B in Al at 900 K by ML-r²SCAN → free energy of segregation to grain boundaries -0.75 eV
Rb3Ge4 in P-4 by ML-r²SCAN → energy of formation -0.18 eV/atom